Predictions of a model fitted to DFT for real and hypothetical materials:

We ran ML-r2SCAN+rVV10 on monoclinic Cd$_{2}$Ge$_{2}$AsP$_{3}$ (space group C2, monoclinic) and found that its estimated band gap is 0.96 eV. We ran ML-r2SCAN on TbPt4Cu intermetallic (space group Cmmm, No. 65) (remark: 4f levels left out) and found that its estimated band gap is 0.00 eV.